amorphous Si75B15Ca10 oxynitride with 35% N by ML-r2SCAN+rVV10 (remark: a learned potential made the glass) -> formation energy per atom (E_form) -2.22 eV per atom
amorphous Si77N23 at 2.386 g/cm³ by ML-r2SCAN+rVV10 (remark: a learned potential made the glass) -> formation energy per atom (E_form) -0.20 eV per atom